Estimated by a model fitted to DFT

3C-silicon carbide, C-vacancy-assisted migration of C-site W, q = 0 by ML-predicted r²SCAN => migration barrier 5.16 eV